Machine-learning estimates, not calculations

| formula | symmetry | system | theory | remark | result |
|---|---|---|---|---|---|
| HfO2 | Pca21 | nearest-neighbour configuration of the H interstitial and interstitial Be | surrogate HSE06 | shallow levels aren't counted | transition level below conduction band (-1/-3) 0.55 eV |
| monoclinic ZrO2 | P21/c | nearest-neighbor pair of La at a Zr site and In on the Zr site | ML-estimated HSE06 | shallow levels aren't counted | +1/0 transition level relative to the CBM (downward) 4.8 eV |
| alpha-quartz SiO2 | P3221 | complex of a Ca_Si substitution and phosphorus substituting for oxygen | ML-HSE06 | shallow levels aren't counted | energy of the +1/0 transition below the conduction band bottom 4.3 eV |
| wurtzite GaN | P63mc | Ca on the Ga sublattice paired with one Lu atom in place of a host Ga atom at nearest-neighbour distance | estimated HSE06 | shallow levels aren't counted | +1/0 transition level relative to the CBM (downward) 3.1 eV |
| sapphire (Al2O3) | - | complex of a Be atom occupying an Al site and Sn at an Al site | estimated HSE06 | shallow levels aren't counted | transition level below conduction band (+1/0) 7.42 eV |